A fitted model's guesses for real and hypothetical materials (not first-principles results)

Compound, Space group, Method, Bulk modulus [GPa]
PdTc2SiSe2S2, "C2, #5", ML-r2SCAN+rVV10, 62
SrRu2C2, "R-3m, #166", ML-r2SCAN, 162
Sr2YMnO5, Pnma, ML-r2SCAN+U, 110
LaScPt2Zn2, P-3m1, ML-r2SCAN, 105